Estimates for ideal, clean interfaces

* P63/mmc WB2(0001) on Fm-3m TiN(100): ML-estimated r2SCAN+rVV10 interface separation energy 3.04 J/m^2
* tetragonal Y2BiO2 (101)/monoclinic Nb6C5 (11-1): ML-estimated r2SCAN+rVV10 interface separation energy 1.95 J/m^2
* trigonal ZrS2 (0001)/monoclinic Nb2O5 (001): ML-estimated r2SCAN+rVV10 interface separation energy 0.24 J/m^2
* β-YSF (0001)/cubic NaBr (100): ML-estimated r2SCAN+rVV10 interface separation energy 0.48 J/m^2
* Pm-3m Ti3AlN(110) on Fm-3m LiI(110): ML-estimated r2SCAN+rVV10 (remark: this method failed a lab check: work of separation) interface separation energy 1.28 J/m^2
* orthorhombic AlInN2 (100) [wurtzite (11-20)]/tetragonal AlGaAs2 (112) [zincblende (110)]: ML-estimated r2SCAN+rVV10 interface separation energy 1.52 J/m^2
* rhombohedral Ba2PCl (01-12)/cubic Li2Te (111): ML-estimated r2SCAN+rVV10 interface separation energy 0.73 J/m^2
* pyrochlore Bi2Ir2O7 (111)/cubic GeTe (111): ML-estimated r2SCAN+rVV10 (remark: this method failed a lab check: work of separation) interface separation energy 1.34 J/m^2